Neural-network predictions for known or invented materials (not simulated directly):

crystal; symmetry; method; shear wave velocity [km/s]
AlNO4; #12; ML-r2SCAN+U; 3.62
InZrRu2; P4/mmm; ML-DFT (r2SCAN); 2.96
AgCoZrS4 (silver cobalt zirconium sulfide); #74; ML-DFT (r2SCAN); 2.47
Hf2TiNi2Pt2As4; #6; ML-DFT (r2SCAN); 2.35
BaAgCuF6; Imma; ML-DFT (r2SCAN); 1.94
Ce-Pt-Sn compound CePtSn; #186; ML-DFT (r2SCAN); 1.89
Sr2Cr2Ge2N; #12; ML-DFT (r2SCAN); 2.95
C11H7F2NSe; #4; ML-r2SCAN+rVV10; 1.59
Sc-Ru-Mg compound ScRuMg5; #123; ML-DFT (r2SCAN); 3.22
Ba-Ag-Ga-Pd compound Ba2Ag4GaPd3; #115; ML-DFT (r2SCAN); 1.37
MnTiSiO5; #15; ML-r2SCAN+U; 4.25
Ta-Ni-Zn compound TaNi5Zn2; #139; ML-DFT (r2SCAN); 2.92
La2GeSi; #11; ML-DFT (r2SCAN); 2.62
Nd3Hf3BiTe5 (neodymium hafnium bismuth telluride); #59; ML-r2SCAN+rVV10; 2.04
Na2Y2InSnPd8; P-3m1; ML-DFT (r2SCAN); 1.77
SrPt2AuO6; Cmmm; ML-DFT (r2SCAN); 2.28
CuNiCo4Se8 (copper nickel cobalt selenide); #216; ML-DFT (r2SCAN); 2.44
Sm-Mn-Nb-Ir compound Sm2Mn2Nb10Ir5; #1; ML-DFT (r2SCAN); 2.32
Sr-Rh-In-Sn compound Sr2Rh4InSn3; #115; ML-DFT (r2SCAN); 1.91
Sc-Ga-Sn-Au compound Sc8GaSnAu2; #97; ML-DFT (r2SCAN); 2.39
C6H16B2N2S12; #2; ML-r2SCAN+rVV10; 1.94
Zr-Zn-Al compound Zr5Zn4Al; #123; ML-DFT (r2SCAN); 2.45
Sr2Cu4GaSb3 (strontium copper gallium antimonide); #115; ML-DFT (r2SCAN); 2.12
LuGaGe; Pnma; ML-DFT (r2SCAN); 2.16
InAlPo3; #169; ML-r2SCAN+rVV10; 1.35
Ca-Mg-In-Ga compound Ca4Mg2In3Ga15; #12; ML-DFT (r2SCAN); 2.10
La3Ta8CoCuAg; P3m1; ML-DFT (r2SCAN); 1.82
Hf2MgInN; P4/mmm; ML-DFT (r2SCAN); 2.79
La-V-Ti compound LaV7Ti5; #8; ML-DFT (r2SCAN); 2.20
Cs2Ba2SrO4 (cesium barium strontium oxide); #164; ML-r2SCAN+rVV10; 1.78
Sr2RuBeSi2 (strontium ruthenium beryllium silicide); #115; ML-DFT (r2SCAN); 2.73
Ce3PdC; Cmcm; ML-DFT (r2SCAN); 1.68